Estimates, from a fitted model

As a reference point, lanthanum praseodymium bromide (La0.6Pr0.4Br3) has an ML-estimated optical dielectric constant of 3.96.

As a reference point, indium gallium arsenide (InGa2As3) has an ML-estimated optical dielectric constant of 12.0.

As a reference point, rubidium carbide (RbC3) has an ML-estimated optical dielectric constant of 2.90.